crystal, space group, theory, optical reflectivity R at 550 nm [%]
Rh₄CuGaO, Cmcm, ML-r2SCAN, 62
BaAuZn, P6̄2m, ML-r2SCAN, 56
Sc8C4Co, R-3m, ML-r2SCAN, 43
Pd₆GaAl₅, Immm, ML-r2SCAN, 48
Y₂Zn₃Ca₃, Pmmm, ML-r2SCAN, 50
VRu4Mo3, Immm, ML-r2SCAN, 65
Ca5TaCr3MoN10, P4/nmm, ML-r2SCAN, 31
Mn₇Nb₇VPdRu₇, P3m1, ML-r2SCAN, 59
La₄PSe₃, P31m, ML-r2SCAN+rVV10, 13
Nd₂TiGe₆, Immm, ML-r2SCAN, 54
ZrRu₂Co₃, P6/mmm, ML-r2SCAN, 62
HfPt₅Au₂, I4/mmm, ML-r2SCAN, 61
Bi4InAgO, Cmcm, ML-r2SCAN, 63
BiCuTe, P2₁/c, ML-r2SCAN+rVV10, 53
Pd3Au13, Amm2, ML-r2SCAN, 57
Hf₆Zr₆Al₂Zn₂Ni, I4/mmm, ML-r2SCAN, 56
Ba2P3, Pnna, ML-r2SCAN, 28
Sr₆GeN, C2/m, ML-r2SCAN+rVV10, 36
Ti₃Cr₂B₆, Cmmm, ML-r2SCAN, 50
LiCo₆Ge₄, Cm, ML-r2SCAN, 51
Sr2ZnInN, P21/m, ML-r2SCAN+rVV10, 40
SiAl₅, I4/mcm, ML-r2SCAN, 88
Ti3CAl2N, Fd-3m, ML-r2SCAN, 48
Sc2RhSi3, Fmmm, ML-r2SCAN, 51
La₂Mg₃Ni₅Pt₅, Imma, ML-r2SCAN, 57
SrPd₂Zn₂B, P4/mmm, ML-r2SCAN, 50
Sr₉CaY₄Ga₂N₅, R3m, ML-r2SCAN+rVV10, 33
CaPd₃Ga, Cmcm, ML-r2SCAN, 54
RhRuCuGa, Pmmm, ML-r2SCAN, 55
Ti4GeSiC2, C2/m, ML-r2SCAN, 49
ZrU₂NbInCo₇, I4̄m2, ML-r2SCAN, 57
MgAu₄Zn₂Al, R3̄m, ML-r2SCAN, 78